Surrogate-model predictions

Compound & Functional & Remark & Interfacial work of separation [J m⁻²] \\
\hline
marcasite-type NiSb2(101) on cubic PbSe(110) & ML-r2SCAN+rVV10 & this method failed a lab check: work of separation & 0.66 \\
cubic LaAlO3(110) on cubic Na2Se(110) & ML-r2SCAN+rVV10 & - & 0.79 \\
Fm-3m Pd(110) on Pnma LaGaO3(100) & ML-r2SCAN+rVV10 & this method failed a lab check: work of separation & 1.6 \\
Pm-3m SrHg(110) on P-3m1 MgCl2(0001) & ML-r2SCAN+rVV10 & this method failed a lab check: work of separation & 0.25 \\
P63/mmc Cd(10-11) on P42/mnm FeGa3(101) & ML-r2SCAN+rVV10 & this method failed a lab check: work of separation & 1.88 \\
TiAl3-type NbGa3(101) on orthorhombic FeP2(010) & ML-r2SCAN+rVV10 & this method failed a lab check: work of separation & 3.21 \\
Im-3m Fe(110) on Pn-3m SiC2N4(110) & ML-r2SCAN+rVV10 & this method failed a lab check: work of separation & 0.74 \\
hexagonal MoN(11-20) on cubic Fe(110) & ML-r2SCAN+rVV10 & - & 3.83 \\